Machine-learning estimates, not calculations

ErMg (100) on top of CaF2 (110)
functional: ML-estimated r2SCAN+rVV10
remark: this method failed a lab check: work of separation
work of separation: 1.16 J/m²

Fm-3m Li2Se(111) on P-3m1 CaZn2As2(0001)
functional: ML-estimated r2SCAN+rVV10
work of separation: 0.97 J/m²

Be(0001) on KBr(001) (rock salt structure)
functional: ML-estimated r2SCAN+rVV10
remark: this method failed a lab check: a work of adhesion's change between two substrates
work of separation: 0.33 J/m²

V3B2 (100) on top of TbMg (110)
functional: ML-estimated r2SCAN+rVV10
work of separation: 2.99 J/m²

monoclinic ZrO2 (110) on top of DyCl3 (021)
functional: ML-estimated r2SCAN+rVV10
work of separation: 0.62 J/m²

Hf2Si (001) on top of ScAl3 (100)
functional: ML-estimated r2SCAN+rVV10
work of separation: 3.96 J/m²

La4Ti3O12 (10-14) on top of CdP2 (100)
functional: ML-estimated r2SCAN+rVV10
work of separation: 1.02 J/m²

Nb3Si2 (110) on top of SrHg (110)
functional: ML-estimated r2SCAN+rVV10
work of separation: 2.33 J/m²